# Properties predicted by machine learning for materials that may not exist (not calculations)

| Compound | Theory | Remark | Formation energy per atom [eV atom⁻¹] |
|---|---|---|---|
| amorphous Si88Ta12 oxynitride with 30% N | ML-r²SCAN | a learned potential made the glass | -2.24 |